# Output of a DFT surrogate for possibly hypothetical materials (not calculations)

ML-r2SCAN+rVV10 predicts that monolayer MoSi2N4/Mo(111) has an unrelaxed work of separation W_sep of 0.54 J/m^2.
ML-HSE06 + SOC gives the interface of Ga0.75In0.25As with MgSe (substrate: GaAs(001)) (remark: this method failed a lab check) a conduction band step from In0.25Ga0.75As to MgSe of 0.66 eV.
ML-r2SCAN predicts that ZnNa2SiO4 [Pc] has an effective hole mass of 5.8 m₀.
ML-r2SCAN gives AlAuLa [Immm] a compression modulus of 76 GPa.
ML-r2SCAN+rVV10 predicts that Rh(001) on Li2SiO3(100) (lithium metasilicate structure) (remark: this method failed a lab check) has a reversible work per unit area to separate the interface into two free surfaces of 0.76 J/m^2.
ML-r2SCAN with HSE06 band edges predicts that Cr3Ga on Si(111) (remark: this method failed a lab check) has a Schottky barrier height for electrons of 0.44 eV.
ML-r2SCAN+rVV10 gives the interface between Os(0001) and rock salt-structured CaO(001) (remark: this method failed a lab check) a reversible work per unit area to separate the interface into two free surfaces of 0.97 J/m^2.
ML-HSE06 gives a vacant S site in UNa5S5 [C2/m] (remark: further charges may be stable) a (0/-1) level relative to the valence band maximum of 2.48 eV.